Estimates, from a fitted model

ML-estimated band gap [eV]:
Ce0.4Ti0.6O2, 2.80
Y₂Na₀.₃O₂.₈₇Se₀.₀₅, 5.65
Cu3As0.75Ba0.25S4, 1.40
KAl₀.₄Te₁.₆O₆, 2.32
CsLaGeSe₄, 2.54
Y3Se2NO11, 4.19
Mg₃Sb₂GeO₈, 3.95
Fe₂MgIrO₆, 0.80
Sn₃.₅Si₀.₅As₃, 0.63
Ba₃SnS₄, 2.50
SmTlTe2, 0.91
Na0.8Ag0.2I, 4.17
Sr₀.₂Ba₀.₈GaHSi, 0.71
AsNaSeSn, 1.20
Ho2Se2O7, 4.80
CuGa₀.₂₇In₀.₇₃Te₂, 1.07